compound	theory	remark	predicted Eg (without band tails) [eV]
a-Ga–Ge–Se (18 at.% Ga, 39 at.% Ge and 43 at.% Se)	ML-HSE06	a learned potential made the glass	1.83